Estimated by a model fitted to DFT

Crystal  Functional  Work of interfacial separation [J/m²]
P-6m2 LiPd(10-10) on P4/mmm NbIr(110)  estimated r2SCAN+rVV10  4.1